formula; symmetry; functional; heat of formation [eV/atom]
Zr6Sb2N; C2/m; ML-r2SCAN; -0.92
Ga4InLa5; P4/mmm; ML-r2SCAN; -0.61
Ga6Al4Te3As6Se3; Cc; ML-r2SCAN; -0.57
Cd4Se3S; P63mc; ML-r2SCAN; -0.77